Surrogate-model predictions for real and hypothetical materials (not calculations):

We ran ML-r²SCAN on cubic ordered AlAs₀.₇₅P₀.₂₅ (P-43m, #215) and found that its electronic dielectric constant is 8.0.
When tetragonal Tl₂CdGeSe₄ (I-42m, #121) is calculated with ML-r²SCAN, the electronic dielectric constant is 8.5.